Estimates, from a fitted model

Table. ML-estimated lattice constant c [Å].
rhombohedral Cs2Re2Se5 (#167) is 10.42
tetragonal Li2EuGeSe4 (#121) is 8.26
hexagonal HoTi2 (#191) is 4.856
tetragonal Sm2Al9Pt5 (#139) is 8.85
trigonal NaAlFeF6 (#150) is 7.25
trigonal Rb0.14Cs1.86PdC2 (#164) is 5.59
hexagonal La10RuAl3 (#194) is 9.74
tetragonal BaNi2Mo2 (#139) is 10.70
hexagonal Gd0.07Ca0.93N3 (#194) is 9.17
tetragonal Hg0.934Ba1.2Sr0.8CsO4.11 (#123) is 9.91
NaZnBN2 (I4/mmm) is 11.57
hexagonal BaNaH3Mg (#194) is 8.63
tetragonal LuRu2Ge2 (#139) is 9.77
hexagonal Nb0.95V0.05 (#194) is 10.07
hexagonal RbTl3Mo2O8 (#186) is 10.25
EuAl4Cu2 (P4/ncc) is 6.68
rhombohedral ScAgTe2 (#166) is 10.03
tetragonal AlGeTb (#109) is 12.04
tetragonal Tm26Ru8Pb9 (#127) is 7.17
La2NiTl8 (P4/mmm) is 10.90
Si2In (P6/mmm) is 4.967
tetragonal SrAg9Ge4 (#140) is 8.16
hexagonal HfEu (#194) is 7.53
hexagonal TmCr2Co4W6 (#191) is 6.95
BaPr2Fe2O7 (I4/mmm) is 15.73
tetragonal Ca3Ho2H2O5 (#139) is 16.04
rhombohedral Cs4SnCl6 (#167) is 17.88
Tb2SnGe2 (P4/mbm) is 5.03
rhombohedral Li0.95Rb0.05Ni0.25Al0.25Co0.5O2 (#166) is 19.11
tetragonal Na2CaSe12As4 (#125) is 12.39
trigonal Eu2S0.92Se0.08O2 (#164) is 8.14
Na6As4Ba3S16 (R3m) is 11.93